Surrogate-model predictions

molybdenum (111) with a tantalum nitride (101̄0) [P6̄m2] overlayer / ML-predicted r²SCAN+rVV10 / work of interfacial separation: 2.95 J m-2